Estimates for ideal, clean interfaces

film of Pt3Ge(112) on GeSe(001)
functional: ML-estimated r2SCAN+rVV10
remark: this method failed a lab check: work of separation
ideal work of separation (W_sep): 1.2 J/m^2

film of LuIr2(110) on Ti3SiC2(0001)
functional: ML-estimated r2SCAN+rVV10
ideal work of separation (W_sep): 5.49 J/m^2

film of ScSi(010) on ScB2(11-20)
functional: ML-estimated r2SCAN+rVV10
ideal work of separation (W_sep): 2.56 J/m^2

Pm-3m BaNbO3(100) on Fm-3m Ag(110)
functional: ML-estimated r2SCAN+rVV10
ideal work of separation (W_sep): 1.31 J/m^2

film of Ca(100) on ScPt3(100)
functional: ML-estimated r2SCAN+rVV10
ideal work of separation (W_sep): 3.42 J/m^2

film of TeO2(110) on PrBr3(10-10)
functional: ML-estimated r2SCAN+rVV10
ideal work of separation (W_sep): 0.23 J/m^2

film of Ir(111) on CdTe(110)
functional: ML-estimated r2SCAN+rVV10
remark: this method failed a lab check: work of separation
ideal work of separation (W_sep): 1.51 J/m^2

film of Sb(0001) on rock salt-type HfN(110)
functional: ML-estimated r2SCAN+rVV10
remark: this method has passed no lab check, and failed one on pairs that react
separation work: 1.55 J/m^2

film of W2C(010) on PbSb2O6(11-20)
functional: ML-estimated r2SCAN+rVV10
remark: this method failed a lab check: work of separation
ideal work of separation (W_sep): 3.9 J/m^2

film of PbSe(100) on Mg3Sb2(10-11)
functional: ML-estimated r2SCAN+rVV10
ideal work of separation (W_sep): 0.67 J/m^2

film of BeS(111)A on PbI2(0001)
functional: ML-estimated r2SCAN+rVV10
ideal work of separation (W_sep): 0.25 J/m^2

film of Ir(100) on Cs2HgO2(101)
functional: ML-estimated r2SCAN+rVV10
remark: this method failed a lab check: work of separation
ideal work of separation (W_sep): 0.51 J/m^2

film of ZrB12(111) on VRh3(100)
functional: ML-estimated r2SCAN+rVV10
ideal work of separation (W_sep): 5.81 J/m^2

film of Ho(0001) on Mo2C(101)
functional: ML-estimated r2SCAN+rVV10
ideal work of separation (W_sep): 4.08 J/m^2

film of Cu(001) on Ca-terminated orthorhombic perovskite-type CaSnO3(010)
functional: ML-estimated r2SCAN+rVV10
remark: this method failed a lab check: a work of adhesion's change between two substrates
separation work: 1.11 J/m^2

film of Ti2O3(11-20) on CoPt(001)
functional: ML-estimated r2SCAN+rVV10
ideal work of separation (W_sep): 2.94 J/m^2

film of TaNi2(001) on Zr3Al3C5(0001)
functional: ML-estimated r2SCAN+rVV10
ideal work of separation (W_sep): 3.42 J/m^2

film of MoGe2(001) on Ba2OTe(001)
functional: ML-estimated r2SCAN+rVV10
remark: this method failed a lab check: work of separation
ideal work of separation (W_sep): 0.69 J/m^2

film of Pd(110) on Tm2O2S(0001)
functional: ML-estimated r2SCAN+rVV10
remark: this method failed a lab check: work of separation
ideal work of separation (W_sep): 1.46 J/m^2

film of Sr2Sn(100) on SrCO3(101)
functional: ML-estimated r2SCAN+rVV10
ideal work of separation (W_sep): 1.13 J/m^2

film of ThGe(100) on ThS2(001)
functional: ML-estimated r2SCAN+rVV10
remark: this method failed a lab check: work of separation
ideal work of separation (W_sep): 1.18 J/m^2

Fm-3m Co2MnGa(110) on F-43m ThNiSn(110)
functional: ML-estimated r2SCAN+rVV10
remark: this method failed a lab check: work of separation
ideal work of separation (W_sep): 2.92 J/m^2

P-3m1 TiSe2(0001) on Pm-3m ThTe(110)
functional: ML-estimated r2SCAN+rVV10
ideal work of separation (W_sep): 1.56 J/m^2

film of Hf(10-10) on FeSi(100)
functional: ML-estimated r2SCAN+rVV10
remark: this method failed a lab check: work of separation
ideal work of separation (W_sep): 4.44 J/m^2